Estimates, from a fitted model

For each compound: ML-estimated static dielectric constant; ML-estimated atomic volume [Å³]
C9O9RhRu2S 5.1 17.44
LaGeTaO6 28.3 13.25
NaSZrN 22.7 16.33
Sr3Ta4Zn2S15 23.2 22.3
CsErI4 6.9 45.3
Ba0.21Sr0.79TiO3 (Pm-3m, No. 221) 458 12.12
Ti4HgCu3O12 160 10.19
Sn2PH3CSe3Cl2 13.6 21.1